Calculated results with some random noise added

Compound  System  Method  Remark  Transition level above valence band (-1/-2) [eV]
ferroelectric orthorhombic HfO2  Hf-site vacancy (VHf)  approximate HSE06  the host may rearrange around v_Hf(-1); v_Hf can rearrange into a lower defect  1.84